Q: What does ML-r2SCAN with HSE06's shift give for amorphous Sn2As10Se88 (at.%) (remark: a learned potential made the glass; this method failed a lab check)?
A: The predicted Tauc bandgap E_g is 1.4 eV.

Task: estimate the ML-r2SCAN with HSE06's shift result for amorphous Zr36Sb18S46 (at.%) (remark: a learned potential made the glass; this method failed a lab check).
Answer: predicted Tauc bandgap E_g 1.8 eV

Task: estimate the ML-r2SCAN with HSE06's shift result for amorphous Hf0.58Si0.35Te0.07O0.8N0.8 (remark: a learned potential made the glass; this method failed a lab check).
Answer: predicted Tauc bandgap E_g 3.5 eV

Task: estimate the ML-r2SCAN with HSE06's shift result for amorphous Zr74Y26 oxide (remark: a learned potential made the glass; this method failed a lab check).
Answer: predicted Tauc bandgap E_g 5.2 eV

Q: What does ML-r2SCAN with HSE06's shift give for amorphous Al0.38Hf0.35Y0.17La0.1O1.137N0.359 (remark: a learned potential made the glass; this method failed a lab check)?
A: The predicted Tauc bandgap E_g is 4.1 eV.

Q: What does ML-r2SCAN with HSE06's shift give for amorphous (In2O3)0.351(TiO2)0.568(MgO)0.081 (remark: a learned potential made the glass; this method failed a lab check)?
A: The predicted Tauc bandgap E_g is 3.8 eV.

Task: estimate the ML-r2SCAN with HSE06's shift result for amorphous (ZrO2)0.667(La2O3)0.207(Al2O3)0.127 (remark: a learned potential made the glass; this method failed a lab check).
Answer: predicted Tauc bandgap E_g 5.3 eV

Q: What does ML-r2SCAN with HSE06's shift give for amorphous In8Ge50Se42 (at.%) (remark: a learned potential made the glass; this method failed a lab check)?
A: The predicted Tauc bandgap E_g is 0.5 eV.

Q: What does ML-r2SCAN with HSE06's shift give for amorphous (SnO2)0.63(SiO2)0.2(WO3)0.17 (remark: a learned potential made the glass; this method failed a lab check)?
A: The predicted Tauc bandgap E_g is 3.5 eV.

Task: estimate the ML-r2SCAN with HSE06's shift result for amorphous Si67Hf23La10 oxynitride with 55% N (remark: a learned potential made the glass; this method failed a lab check).
Answer: predicted Tauc bandgap E_g 4.1 eV

Task: estimate the ML-r2SCAN with HSE06's shift result for amorphous Si68Al32 oxynitride with 22% N (remark: a learned potential made the glass; this method failed a lab check).
Answer: predicted Tauc bandgap E_g 5.8 eV

Task: estimate the ML-r2SCAN with HSE06's shift result for amorphous Pb32Se25Si23La20 oxide (remark: a learned potential made the glass; this method failed a lab check).
Answer: predicted Tauc bandgap E_g 4.2 eV

Task: estimate the ML-r2SCAN with HSE06's shift result for amorphous Ga23Si20S57 (at.%) (remark: a learned potential made the glass; this method failed a lab check).
Answer: predicted Tauc bandgap E_g 2.2 eV

Task: estimate the ML-r2SCAN with HSE06's shift result for amorphous Si0.8Sr0.2O0.356N0.963 (remark: a learned potential made the glass; this method failed a lab check).
Answer: predicted Tauc bandgap E_g 4.6 eV

Task: estimate the ML-r2SCAN with HSE06's shift result for amorphous Nb50Sb11Te39 (at.%) (remark: a learned potential made the glass; this method failed a lab check).
Answer: predicted Tauc bandgap E_g 1.7 eV

Task: estimate the ML-r2SCAN with HSE06's shift result for amorphous Ti44As18Se38 (at.%) (remark: a learned potential made the glass; this method failed a lab check).
Answer: predicted Tauc bandgap E_g 2.1 eV

Q: What does ML-r2SCAN with HSE06's shift give for amorphous (Y2O3)0.471(TiO2)0.529 (remark: a learned potential made the glass; this method failed a lab check)?
A: The predicted Tauc bandgap E_g is 4.5 eV.

Q: What does ML-r2SCAN with HSE06's shift give for amorphous Ba16Sb41S43 (at.%) (remark: a learned potential made the glass; this method failed a lab check)?
A: The predicted Tauc bandgap E_g is 1.3 eV.

Q: What does ML-r2SCAN with HSE06's shift give for amorphous Ge7As22Te56S15 (at.%) (remark: a learned potential made the glass; this method failed a lab check)?
A: The predicted Tauc bandgap E_g is 0.8 eV.

Q: What does ML-r2SCAN with HSE06's shift give for amorphous Sb50P14Te36 (at.%) (remark: a learned potential made the glass; this method failed a lab check)?
A: The predicted Tauc bandgap E_g is 0.4 eV.

Task: estimate the ML-r2SCAN with HSE06's shift result for amorphous Se37Zr24Al21Hf18 oxide (remark: a learned potential made the glass; this method failed a lab check).
Answer: predicted Tauc bandgap E_g 4.7 eV

Task: estimate the ML-r2SCAN with HSE06's shift result for amorphous La0.4Zr0.32Hf0.28O1.243N0.371 (remark: a learned potential made the glass; this method failed a lab check).
Answer: predicted Tauc bandgap E_g 3.6 eV

Q: What does ML-r2SCAN with HSE06's shift give for amorphous Ti70Al18Si12 oxide (remark: a learned potential made the glass; this method failed a lab check)?
A: The predicted Tauc bandgap E_g is 4.1 eV.

Q: What does ML-r2SCAN with HSE06's shift give for amorphous Hf0.83B0.17O1.539N0.251 (remark: a learned potential made the glass; this method failed a lab check)?
A: The predicted Tauc bandgap E_g is 4.3 eV.